ZrPt8 (I4/mmm) was studied in ML-r2SCAN, where its modulus of elasticity in shear equals 85 GPa.
Within ML-r2SCAN, the (210) surface plane of barium chloride (P4_2/mnm) is found to have an IP of 7.0 eV.
LaAgSb2 (P4/nmm) was studied in ML-r2SCAN, where its plasma energy ħω_p equals 4.3 eV.
Within ML-r²SCAN+rVV10, CsKSnO3 (P-1) is found to have an effective mass of holes of 7 m₀.
The (0001) surface of TiMoN2 (P-6m2) was studied in ML-r2SCAN, where its electron work function equals 5.8 eV.
Within ML-r2SCAN, largely disordered ZrOs on amorphous ZrO2 with 4.5 O/nm² between them (remark: a learned potential made the glass; this method failed a lab check) is found to have an effective metal work function of 3.7 eV.
Ca2La2Al3Zn2Ni3 (R3) was studied in ML-r2SCAN, where its modulus of elasticity in shear equals 26 GPa.
Within ML-r2SCAN, Zn2Ru3RhS8 (P-43m) is found to have a modulus of elasticity in shear of 51 GPa.
Within ML-HSE06, the (001) surface of MgCdO2 (P-4m2) (from the bulk band edges) is found to have an IP of 5.9 eV.
Within ML-r²SCAN+rVV10 with HSE06 band edges, Pm-3m ThTe(110) on Cm AlGa3N4(010) [wurtzite (11-20)] (remark: this method failed a lab check) is found to have a Schottky barrier height for electrons of 1.0 eV.
Ba3LaB2Pd2Ru2 (P4/nmm) was studied in ML-r2SCAN, where its intrinsic resistivity at 300 K equals 45 micro-ohm cm.
Within ML-r2SCAN, YTi2Bi (Cmcm) is found to have an intrinsic resistivity at 300 K of 89 micro-ohm cm.